Estimates, from a fitted model

The ML-estimated thermal conductivity of CaPbO3 is 2.8 W/mK.
# ML-estimated thermal conductivity k of Ca1.004Mg0.982Fe0.011Ni0.0001Mn0.0029C2O6: 6.1 W/(m K)